Formula & Symmetry & Case & Method & Remark & Result \\
\hline
amorphous Sb43Hf21As28Te8 & - & - & ML-r²SCAN & a learned potential made the glass & ε$_{s}$ 28 \\
TiRu/Si(100), with segregated Sb & - & - & ML-r²SCAN & - & interfacial energy 1.0 J/m² \\
amorphous Si53Na29Ba18 oxide & - & - & ML-r2SCAN+rVV10 & a learned potential made the glass & E 51 GPa \\
La$_{3}$SAl$_{12}$ & P4/mmm, #123 & - & ML-r²SCAN & - & plasma frequency ω$_{p}$ 4.0 eV \\
HYb(CN$_{2}$)$_{2}$ & Pbcn, #60 & - & ML-r²SCAN & - & m$_{h}$ 2.5 m₀ \\
Mg$_{3}$Cr$_{2}$O$_{12}$Se & I4$_{1}$/amd, #141 & - & ML-HSEsol & - & predicted energy gap 4.2 eV \\
In$_{0.375}$Al$_{0.1875}$Ga$_{0.4375}$As/InAsP (31.25% P), (001) orientation, at the in-plane lattice constant of In$_{0.625}$Ga$_{0.375}$Sb & - & - & ML-HSE06+SOC & this method failed a lab check & conduction band offset of InAs$_{0.6875}$P$_{0.3125}$ with respect to In$_{0.375}$Al$_{0.1875}$Ga$_{0.4375}$As -0.1 eV \\
Co$_{2}$FeZn$_{13}$ & C2, #5 & - & ML-r²SCAN & without LO-TO splitting & highest-frequency Γ mode without LO–TO splitting 262 cm^-1 \\
SiSeS & C2/m, #12 & nickel atom occupying a silicon lattice site & ML-HSE06 & further charges may be stable & E(0/−) - E$_{VBM}$ 1.0 eV \\
I-42d CuGaS2(110) on I-42m Cu2WS4(001) & - & - & ML-r2SCAN+rVV10 & this method failed a lab check & work of separation 0.3 J/m² \\
Ag$_{2}$NiLa & Cmcm, #63 & - & ML-r²SCAN & without LO-TO splitting & highest-frequency Γ mode without LO–TO splitting 186 cm^-1 \\
amorphous Si64Pd25Sc11 oxide & - & - & ML-r2SCAN with HSE06's shift & a learned potential made the glass; this method failed a lab check & predicted Tauc gap 4.2 eV \\
amorphous Hf$_{0.57}$Si$_{0.27}$Lu$_{0.16}$O$_{1.92}$ & - & - & ML-r²SCAN & a learned potential made the glass & ε$_{s}$ 13 \\
AlPtTeO$_{6}$ & P4$_{2}$nm, #102 & (110) surface & ML-r²SCAN & - & surface energy γ 0.8 J/m² \\
ML MoSe$_{2}$ supported on Tl(0001) & - & - & ML-r2SCAN+rVV10 with HSE06 band edges & this method failed a lab check & barrier height Φ$_{Bn}$ 0.4 eV \\
In0.6875Ga0.3125As0.5P0.5/AlAs0.25Sb0.75 on In0.125Al0.875Sb(001) & - & - & ML-HSE06+SOC & this method failed a lab check & valence band offset of In$_{0.6875}$Ga$_{0.3125}$As$_{0.5}$P$_{0.5}$ with respect to AlAs$_{0.25}$Sb$_{0.75}$ 0.0 eV \\